crystal; symmetry; case; method; remark; result
Li5TiNbO23; R3; -; ML-DFT-r2SCAN; -; shear modulus 15 GPa
GaSb(110) [F-43m] covered by YH2(111) [Fm-3m]; -; -; ML-r2SCAN+rVV10; this method failed a lab check; interfacial work of separation 1.1 J/m2
AlIBr6; P21; V_Al defect; ML-r2SCAN+rVV10 with HSE06 band edges; further charges may be stable; (0/−1) charge transition level above the VBM 1.1 eV
Rb3H3Br4Cl2; P21212; -; ML-r2SCANh; without LO-TO splitting; highest phonon wavenumber at q = 0 (without LO–TO splitting) 2003 cm⁻¹